README: all listed values are machine-learned estimates of what the stated method would give and should not be cited as calculations or measurements. Some random noise has been added.

For a P–Ta defect pair (P_Ge–Ta_Ge) in zinc-blende Si₀.₅Ge₀.₅ (F4̄3m, ordered mixed crystal), surrogate DFT-HSE06 gives the binding energy Eb (neutral pair from neutral constituents, positive = bound) as 0.8 eV.
With surrogate DFT-HSE06, the cumulative binding energy for a cluster of one Be and two Sn substituted next to a vacancy in diamond cubic silicon (#227) (remark: all defects neutral) is 3.4 eV.
Result for the chromium interstitial adjacent to a lithium-on-zinc substitution in ZnTe (zinc telluride) (F-43m, No. 216), surrogate DFT-HSE06 level, association energy for neutral defects (positive if bound): 2.8 eV.
Using surrogate DFT-r2SCAN, we find that the work of adhesion (energy per area to part the interface into relaxed surfaces, leaving the impurity where the energy is lower) for Na(110) deposited over B at 1.36 monolayer coverage on LaAlO₃(101̄0) (rhombohedral perovskite type) (remark: not checked against measurements) is about 1.1 J m⁻².
For the Cr(i)-Co(Zn) associate in zinc-blende ZnS, the surrogate DFT-HSE06 binding energy of the complex (positive = bound) for neutral defects is 2.7 eV.
Surrogate DFT-r2SCAN | a film of Tl(0001) on SnO2-terminated BaSnO₃(001) (cubic perovskite type) with 9.3 H atoms per square nanometre at the interface (remark: not checked against measurements) | work of adhesion (energy per area to part the interface into relaxed surfaces, leaving the impurity where the energy is lower) | 0.23 J m⁻²
